Machine-learning estimates, not calculations

Within ML-HSE06, the Al-Be pair (Al_{Ti}–Be_{Ti}) in anatase (titanium dioxide) (remark: shallow levels aren't counted) is found to have a (1-/3-) CTL above the VBM of 1.48 eV.
Within ML-predicted HSE06, the Sr-vacancy pair (Sr_{Mg}–V_{Mg}) in B1 magnesium oxide is found to have a binding energy E_b (positive means attraction) for neutral pair from neutral constituents of 1.22 eV.
The N-Ti pair (N_{C}–Ti_{C}) in 4H-silicon carbide (No. 186) was studied in surrogate HSE06, where its binding energy E_b (positive means attraction) for neutral pair from neutral constituents equals 0.82 eV.
Ta on Ga's site next to Zn on Ga's site in InGaZnO4 (P2/m) (an ordered alloy) was studied in ML-predicted HSE06, where its binding energy E_b (positive means attraction) for (Ta_{Ga}-Zn_{Ga})^1+ from Ta_{Ga}^2+ + Zn_{Ga}^1- equals 0.89 eV.
Within ML-estimated HSE06, Li on Al's site next to P on Al's site in α-Al2O3 (R-3c) is found to have a binding energy E_b (positive means attraction) for Fermi energy at mid-gap of 2.18 eV.
Within ML-predicted HSE06, the Cl-Cr pair (Cl_{O}–Cr_{i}) in bixbyite indium(III) oxide (No. 206) is found to have a binding energy E_b (positive means attraction) for (Cl_{O}-Cr_{i})^1+ from Cl_{O}^1+ + Cr_{i}^0 of 0.02 eV.
Within ML-estimated HSE06, Lu on Ga's site next to interstitial Cu in β-Ga2O3 (C2/m) is found to have a binding energy E_b (positive means attraction) for neutral pair from neutral constituents of 0.14 eV.
The Cd-Ti pair (Cd_{Hf}–Ti_{Hf}) in baddeleyite-type hafnia was studied in surrogate HSE06 (remark: shallow levels aren't counted), where its (1-/2-) CTL above the VBM equals 1.16 eV.
Within estimated HSE06, Ag on Cd's site next to Mn on Cd's site in zinc-blende CdTe (F-43m) is found to have a binding energy E_b (positive means attraction) for (Ag_{Cd}-Mn_{Cd})^0 from Ag_{Cd}^1- + Mn_{Cd}^1+ of 0.3 eV.
Within ML-HSE06, the Mg-Na pair (Mg_{Si}–Na_{i}) in alpha-quartz silica is found to have a binding energy E_b (positive means attraction) for (Mg_{Si}-Na_{i})^2+ from Mg_{Si}^1+ + Na_{i}^1+ of 0.1 eV.
The Hf-N pair (Hf_{Ga}–N_{i}) in α-gallium nitride was studied in ML-HSE06 (remark: shallow levels aren't counted), where its (1+/0) CTL above the VBM equals 1.7 eV.
The W-vacancy pair (W_{Hf}–V_{Zr}) in ordered Hf0.5Zr0.5O2 (No. 7) (ordered arrangement of the alloy atoms) was studied in estimated HSE06, where its binding energy E_b (positive means attraction) for (W_{Hf}-V_{Zr})^2- from W_{Hf}^2+ + V_{Zr}^4- equals 1.95 eV.
The Sn-vacancy pair (Sn_{Al}–V_{Al}) in wurtzite aluminum nitride was studied in ML-HSE06, where its binding energy E_b (positive means attraction) for (Sn_{Al}-V_{Al})^2- from Sn_{Al}^1+ + V_{Al}^3- equals 1.86 eV.
Within estimated HSE06, the Cd-Hf pair (Cd_{Zr}–Hf_{Zr}) in monoclinic zirconium dioxide (No. 14) (remark: shallow levels aren't counted) is found to have a (0/2-) CTL above the VBM of 1.16 eV.
Within ML-HSE06, Bi migration by the interstitial mechanism in La2O3 (P-3m1) (hexagonal, charge +5) is found to have a migration barrier of 1.61 eV.
A vacancy of N next to a vacancy of N in beta-Si3N4 (P63/m) was studied in surrogate HSE06, where its binding energy E_b (positive means attraction) for (V_{N}-V_{N})^3- from V_{N}^2- + V_{N}^1- equals 0.6 eV.